Formula; Space group; System; Functional; Remark; Result
Os(0001)/SiC(110) (zinc blende type) stack; -; -; ML-r2SCAN+rVV10; this method failed a lab check; W_sep 4.00 J m⁻²
Al2SnO5; Cmcm, No. 63; (130) facet, from the bulk band edges; ML-DFT (r2SCAN); -; ionisation energy 7.06 eV
Ba7P4O; Cmcm; -; ML-r2SCAN+rVV10; -; estimated E_g 1.12 eV
Ca2SiO4 (dicalcium silicate); I-42d, No. 122; -; ML-r2SCAN, quasi-harmonic to first order; -; r2SCAN-calculated average linear thermal expansivity at T = 300 K 4.0 ×10⁻⁶ K⁻¹
Lu2SiO5; C2/c; Li on Lu's site; ML-hybrid DFT (HSE06); further charges may be stable; (0/1-) thermodynamic transition level above the valence band edge 1.10 eV
AuCl3 (gold(III) chloride); Cmcm, No. 63; (110) facet; ML-DFT (r2SCAN); -; specific surface energy 0.04 J m⁻²
amorphous Mg0.54Sn0.24Al0.22; -; -; ML-DFT (r2SCAN); "a learned potential made the glass; the modulus is about 15% above a fully relaxed glass's"; Young's modulus 50.1 GPa
SrScAgTe3P2Se7; P-1, No. 2; -; ML-r2SCAN+rVV10; -; ΔE_f -0.66 eV atom⁻¹